- monoclinic ScGa3B5HO14 [C2/c]: ML-r²SCAN predicted dE_g^dir/d ln V -5.84 eV
- orthorhombic Li2PdP2O7 [Imma]: ML-r²SCAN predicted dE_g^dir/d ln V 0.87 eV